Approximate values from a learned model for known or invented materials:

ML-r2SCAN predicts that amorphous N50Hf26Bi24 oxide (remark: a learned potential made the glass) has a static dielectric constant of 14.7.